Q: What does ML-r2SCAN+rVV10 and r2SCAN give for Sr2Ga2Te5 [Pna21]?
A: The electron Frohlich coupling is 1.1.

Q: What does ML-r2SCAN+rVV10 and r2SCAN give for MgZnTe2 [Pmc2_1]?
A: The electron Frohlich coupling is 0.4.

Q: What does ML-r2SCAN+rVV10 and r2SCAN give for TlLaSe2 [R-3m]?
A: The electron Frohlich coupling is 2.8.

Q: What does ML-r²SCAN give for ScBi2O4Br [P4/mmm]?
A: The electron Frohlich coupling is 1.3.

Q: What does ML-r²SCAN give for Y3Hf3As4 [I-43d]?
A: The electron Frohlich coupling is 0.5.

Q: What does ML-r²SCAN give for MgAg6F8 [R-3]?
A: The electron Frohlich coupling is 2.9.

Q: What does ML-r2SCAN+rVV10 and r2SCAN give for BaCd5Sb4 [P-3m1]?
A: The electron Frohlich coupling is 0.36.

Task: estimate the ML-r2SCAN+rVV10 and r2SCAN result for Li6TaNbTe8 [P-4m2].
Answer: electron Frohlich coupling 0.9

Q: What does ML-r2SCAN+rVV10 and r2SCAN give for TlNdSe2 [R-3m]?
A: The electron Frohlich coupling is 2.2.

Q: What does ML-r²SCAN give for Li4Al3Si3O12Br [P-43n]?
A: The electron Frohlich coupling is 2.3.

Q: What does ML-r²SCAN give for Ni2MgS3 [P-3m1]?
A: The electron Frohlich coupling is 0.7.

Task: estimate the ML-r²SCAN result for MgPtO3 [R3c].
Answer: electron Frohlich coupling 0.7

Task: estimate the ML-r²SCAN result for Sr6Ge5N2O10 [P-3].
Answer: electron Frohlich coupling 2.5

Task: estimate the ML-r2SCAN+rVV10 and r2SCAN result for MgInAlOSe3 [P1].
Answer: electron Frohlich coupling 0.8

Task: estimate the ML-r2SCAN+rVV10 and r2SCAN result for Th3Cd2Sb3I6Br [Pnma].
Answer: electron Frohlich coupling 1.2

Task: estimate the ML-r2SCAN+rVV10 and r2SCAN result for Mg2Y2Se5 [P-3m1].
Answer: electron Frohlich coupling 1.6